Within ML-r²SCAN with HSE06 band edges, GaSb (110) covered by HfMo2 (remark: this method failed a lab check) is found to have an n-SBH of 0.27 eV.